Estimates for ideal, clean interfaces

Task: estimate the ML-estimated r2SCAN+rVV10 result for Ag2SiO3 (001) [P2_12_12_1] grown on BaS (100) [Fm-3m].
Answer: ideal work of separation (W_sep) 1.25 J/m^2

Task: estimate the ML-estimated r2SCAN+rVV10 result for LaMg (100) [Pm-3m] grown on La2BiO2 (103) [I4/mmm].
Answer: ideal work of separation (W_sep) 1.46 J/m^2

Task: estimate the ML-estimated r2SCAN+rVV10 result for P42/nmc Nb4O5(100) on P4/mmm MnPt(110).
Answer: ideal work of separation (W_sep) 3.03 J/m^2

Q: What does ML-estimated r2SCAN+rVV10 give for NiB (010) [Cmcm] grown on PbTiO3 (100) [P4mm] (remark: this method failed a lab check: work of separation)?
A: The ideal work of separation (W_sep) is 1.19 J/m^2.

Q: What does ML-estimated r2SCAN+rVV10 give for SrZn2P2 (0001) [P-3m1] grown on BeSe (111)A [F-43m]?
A: The ideal work of separation (W_sep) is 0.74 J/m^2.

Task: estimate the ML-estimated r2SCAN+rVV10 result for Pm-3n V3Sb(100) on Fm-3m CoSi2(110).
Answer: ideal work of separation (W_sep) 3.64 J/m^2

Task: estimate the ML-estimated r2SCAN+rVV10 result for CuPd(110) on BaO(001) (rock salt structure) (remark: this method failed a lab check: a work of adhesion's change between two substrates).
Answer: separation work 1.02 J/m^2

Q: What does ML-estimated r2SCAN+rVV10 give for Pm-3m TbMg(110) on Fm-3m Ag(100)?
A: The ideal work of separation (W_sep) is 2.23 J/m^2.

Q: What does ML-estimated r2SCAN+rVV10 give for Pm-3m MgAg(110) on Pm-3m CoAl(110)?
A: The ideal work of separation (W_sep) is 2.77 J/m^2.

Task: estimate the ML-estimated r2SCAN+rVV10 result for Pnma PdSi(011) on P4/nmm SmSF(001) (remark: this method failed a lab check: work of separation).
Answer: ideal work of separation (W_sep) 0.94 J/m^2

Q: What does ML-estimated r2SCAN+rVV10 give for Ti5Si4 (101) [P4_12_12] grown on FeNi3 (100) [Pm-3m]?
A: The ideal work of separation (W_sep) is 4.46 J/m^2.

Q: What does ML-estimated r2SCAN+rVV10 give for CaCN2 (11-20) [R-3m] grown on ZnSiN2 (100) [Pna2_1]?
A: The ideal work of separation (W_sep) is 1.35 J/m^2.

Q: What does ML-estimated r2SCAN+rVV10 give for Ca2Ge (011) [Pnma] grown on YF3 (101) [Pnma]?
A: The ideal work of separation (W_sep) is 0.92 J/m^2.

Q: What does ML-estimated r2SCAN+rVV10 give for CaSb2O6 (10-12) [P-31m] grown on MnS (100) [Fm-3m]?
A: The ideal work of separation (W_sep) is 1.04 J/m^2.

Task: estimate the ML-estimated r2SCAN+rVV10 result for PtTe (0001) [R-3m] grown on GaAs (111)A [F-43m] (remark: this method failed a lab check: work of separation).
Answer: ideal work of separation (W_sep) 0.72 J/m^2

Q: What does ML-estimated r2SCAN+rVV10 give for Al (100) [Fm-3m] grown on ScGe (001) [Cmcm]?
A: The ideal work of separation (W_sep) is 1.73 J/m^2.

Task: estimate the ML-estimated r2SCAN+rVV10 result for LaTe (100) [Fm-3m] grown on LiTl (100) [Pm-3m].
Answer: ideal work of separation (W_sep) 0.91 J/m^2

Task: estimate the ML-estimated r2SCAN+rVV10 result for LaMg (100) [Pm-3m] grown on Al5C3N (0001) [P6_3/mmc] (remark: this method failed a lab check: work of separation).
Answer: ideal work of separation (W_sep) 1.33 J/m^2

Q: What does ML-estimated r2SCAN+rVV10 give for LuRh2 (110) [Fd-3m] grown on MgAu (110) [Pm-3m]?
A: The ideal work of separation (W_sep) is 2.78 J/m^2.

Task: estimate the ML-estimated r2SCAN+rVV10 result for Pm-3m TiIr3(100) on P63/mmc Ho(10-10).
Answer: ideal work of separation (W_sep) 4.85 J/m^2

Q: What does ML-estimated r2SCAN+rVV10 give for Ge2Sb2Te5 (0001) [P-3m1] grown on ZnS (111)A [F-43m]?
A: The ideal work of separation (W_sep) is 0.27 J/m^2.

Task: estimate the ML-estimated r2SCAN+rVV10 result for Zr5Te6 (10-10) [P-3m1] grown on Ba2PbO4 (112) [I4/mmm] (remark: this method failed a lab check: work of separation).
Answer: ideal work of separation (W_sep) 2.49 J/m^2

Task: estimate the ML-estimated r2SCAN+rVV10 result for Ru5Si3 (010) [Pbam] grown on Ba2ZrO4 (001) [I4/mmm] (remark: this method failed a lab check: work of separation).
Answer: ideal work of separation (W_sep) 1.7 J/m^2

Task: estimate the ML-estimated r2SCAN+rVV10 result for AgMg (110) on Co-terminated FeSi-type CoSi (111) (remark: this method has passed no lab check, and failed one on pairs that react).
Answer: separation work 2.27 J/m^2